- YSbO4 [Pnc2]: ML-HSE06 estimated minimum direct energy gap 4.21 eV
- CdHf(BO3)2 [R-3, #148]: ML-HSE06 estimated minimum direct energy gap 6.16 eV
- BiWS4F [C2/m, #12]: ML-HSE06 estimated minimum direct energy gap 2.10 eV
- SrMnO2At [Cmcm, #63]: ML-HSE06 estimated minimum direct energy gap 3.15 eV
- TlNaHgF6 [P1, #1]: ML-r2SCAN estimated minimum direct energy gap 2.12 eV
- Th3SnO8 [P2]: ML-HSE06 estimated minimum direct energy gap 5.12 eV
- LiNpVO6 [P-1, #2]: ML-r2SCAN estimated minimum direct energy gap 1.72 eV
- FeAsP [P2/m, #10]: ML-HSE06 estimated minimum direct energy gap 1.52 eV
- LaCoTeS [Pbcm, #57]: ML-HSE06 estimated minimum direct energy gap 1.17 eV
- Tl5AgS8 [P-4, #81]: ML-r²SCAN+rVV10 estimated minimum direct energy gap 0.34 eV
- Ba2RaSe3 [P-3m1, #164]: ML-r²SCAN+rVV10 estimated minimum direct energy gap 2.58 eV
- Ru5O4(AsO4)2 [P42mc, #105]: ML-r²SCAN+U estimated minimum direct energy gap 0.48 eV
- B12H9ClN2S [P-1]: ML-r²SCAN+rVV10 estimated minimum direct energy gap 3.59 eV
- BiBrO5 [P21212, #18]: ML-r²SCAN+U estimated minimum direct energy gap 3.54 eV
- CaNdAlO4 [Pnma, #62]: ML-HSE06 (remark: 4f levels left out) estimated minimum direct energy gap 5.58 eV
- TlAsSe2S2 [Cm, #8]: ML-r²SCAN+rVV10 estimated minimum direct energy gap 1.36 eV
- Rb2K3LiCl6 [C2/m, #12]: ML-r²SCAN+rVV10 estimated minimum direct energy gap 5.69 eV
- Na4Ni3Fe(AsO4)4 [Pm, #6]: ML-r²SCAN+U estimated minimum direct energy gap 1.82 eV
- C26H10N4Se4 [R3]: ML-r²SCAN+rVV10 estimated minimum direct energy gap 0.72 eV
- Sr2NiTeO6 [C2/m, #12]: ML-r²SCAN+U estimated minimum direct energy gap 3.01 eV
- Rb4Y2IBr2Cl9 [I-4m2]: ML-r2SCAN estimated minimum direct energy gap 2.63 eV
- Sr10SnSb2Se2S12 [P-1, #2]: ML-r2SCAN estimated minimum direct energy gap 1.47 eV
- Ti2Fe3Sn(PO4)6 [P1, #1]: ML-HSE06 estimated minimum direct energy gap 1.47 eV
- Na3LaU2Te6 [C2/m, #12]: ML-r²SCAN+rVV10 estimated minimum direct energy gap 0.45 eV